Rough figures, taken from calculations and perturbed at random

Q: What does approximate r2SCAN meta-GGA give for Vac<sub>Hf</sub>-mediated Nb<sub>Hf</sub> diffusion in hafnium(IV) oxide in P2<sub>1</sub>/c (monoclinic, triply negative)?
A: The energy barrier for migration along [0 0 1] is 2.96 eV.

Q: What does approximate HSE06 hybrid DFT give for the boron-hafnium pair (B<sub>Al</sub>–Hf<sub>Al</sub>) in aluminium nitride?
A: The (0/−1) defect level above the top of the valence band is 4.85 eV.